Output of a DFT surrogate for known or invented materials (not simulated directly).

Q: What does ML-r2SCANh give for MoTi₄ScMg₂O₁₂ (space group P1) (remark: without LO-TO splitting)?
A: The top optical phonon is 703 cm⁻¹.